A fitted model's guesses (not calculations):

When Y3ScV12N16 in Pmm2, #25 is calculated with ML-r2SCAN, quasi-harmonic to first order, the mean linear thermal expansion at 300 K by r2SCAN is 6.7 10⁻⁶/K.
When ZrPt3(1 1 0) surface in Pm-3m, #221 is calculated with ML-r²SCAN, the surface energy is 2.25 J/m2.
When CaCoSTe in P63mc, #186 is calculated with ML-r2SCAN+rVV10, the energy of formation is -1.12 eV/atom.
When Sc4N3(10-11) surface in R3m, #160 is calculated with ML-RPBE, the adsorption energy of N by RPBE is -2.34 eV.
We ran ML-r²SCAN on BaTe5(21-31) surface in P6/mmm, #191 and found that its work function is 4.49 eV.
We ran ML-r²SCAN on Y5Ta4Mn6Co20Ge30 in Cmmm, #65 and found that its plasma frequency is 1.71 eV.
We ran ML-r²SCAN on BaMg14Zn in Imma, #74 and found that its plasma frequency is 3.93 eV.
When the Mn_{Zr} defect in ordered PbZr0.5Ti0.5O3 in R3m, #160 is calculated with ML-HSE (remark: further charges may be stable), the transition level above valence band (0/-1) is 1.58 eV.